Estimates from a network trained on simulations for known or invented materials (not first-principles results)

ML-r²SCAN run on a-SiO₂/a-HfO₂ (oxide layer: 50% Li + 50% W) (remark: a learned potential made the glass; this method failed a lab check; the HfO2 is largely crystalline) finished: V_t shift = -0.651 V
ML-r²SCAN run on W₆Ti₅Zr in Immm finished: heat of formation = 0.05 eV atom⁻¹
ML-r²SCAN run on amorphous SiO2/HfO2 with an oxide layer of 75% Mg and 25% Yb (remark: a learned potential made the glass; this method failed a lab check; the HfO2 is largely crystalline) finished: V_t shift = -0.333 V
ML-r²SCAN run on Ac₂N₂Br in C2/c, neutral actinium vacancy, under actinium-rich conditions finished: formation energy E_f = 4.18 eV
ML-r2SCAN, from the Fermi surface run on LiTi12GaB7C9 in F-43m finished: mean plasma energy ħω_p = 2.68 eV
ML-r2SCAN+rVV10 with HSE06 band edges run on rhombohedral Ba₃Nb₂O₈ (0001) with an α-Al (111) overlayer (remark: this method failed a lab check) finished: Schottky barrier height for electrons = 1.68 eV
ML-r2SCAN with HSE06 band edges run on NiAl on 3C-SiC(110) (remark: this method failed a lab check) finished: Schottky barrier height for electrons = 0.70 eV
ML-r²SCAN run on BiCo₂La₆ in Immm finished: heat of formation = -0.26 eV atom⁻¹
ML-r²SCAN run on Sn₄TcFe₅Al₂B in Cmcm, neutral iron vacancy, under iron-rich conditions finished: formation energy E_f = 0.69 eV
ML-r2SCAN+rVV10 run on C₈H₇Br₂N₃S in C2/m finished: B_0 = 13.3 GPa
ML-r2SCAN+rVV10 with HSE06 band edges run on Pm-3n W(100) on Pnna BiTaO4(010) (remark: this method failed a lab check) finished: Schottky barrier height for electrons = 1.08 eV
ML-r²SCAN run on ZrGe₂O₆ (110) in P4₂/mnm finished: VBM depth below vacuum = 7.86 eV
ML-r²SCAN run on PtZnSc₂Ca₅Sr₃O₁₄ in P2₁/c, for T = 300 K finished: lattice contribution to thermal conductivity in the isotopically pure limit = 2.35 W/m·K
ML-r²SCAN run on α-Cr, dilute-limit Hf incorporation finished: solution enthalpy referenced to the pure solute element = 1.44 eV
ML-HSE06 run on Sn₂Sc₅Ge₂ in Cmce finished: estimated bandgap energy = 0.00 eV
ML-PBEsol+U run on Cs4ScTe4PSe3 in P-31m finished: high-frequency dielectric constant ε_∞ = 6.47
ML-r2SCAN+rVV10 run on Be₃Mg₂B₅ (111) in Fm3̄c finished: work function = 3.90 eV
ML-r²SCAN run on BaSb₂Li₂O₇ in P3m1 (remark: without LO-TO splitting) finished: highest phonon wavenumber at q = 0 (without LO–TO splitting) = 781 1/cm
ML-r²SCAN run on HfV4SiN2 in I4/mcm finished: elastic shear modulus = 134 GPa
ML-r²SCAN run on amorphous B₂₆Co₅₈Fe₁₆ (remark: a learned potential made the glass; the modulus is about 15% above a fully relaxed glass's) finished: E-modulus = 194 GPa
ML-r2SCAN+rVV10 with HSE06 band edges run on hexagonal AcBr₃ (101̄0)/orthorhombic TlAgTe (100) heterojunction finished: VBM of AcBr₃ relative to TlAgTe = -2.97 eV
ML-r2SCAN+rVV10 with HSE06 band edges run on trigonal MgBr₂ (0001)/orthorhombic KO (110) heterojunction, coincidence cell 2 finished: VBM of MgBr₂ relative to KO = -3.85 eV
ML-r2SCAN+rVV10 with HSE06 band edges run on 1L-BiOI/Cu₃Au (111) interface (remark: this method failed a lab check) finished: Schottky barrier height for electrons = -0.45 eV
ML-r2SCAN+rVV10 run on GeH2At2 in C2/m finished: electron effective mass m* = 0.29 m₀